Rough figures, taken from calculations and perturbed at random

ferroelectric orthorhombic HfO2, complex of carbon in place of one oxygen atom and lanthanum replacing a hafnium atom; approximate HSE06 (remark: the host may rearrange around C_O–La_Hf(+5); C_O–La_Hf(+5) may not be converged); ε(+5/+1) above the valence band maximum 2.7 eV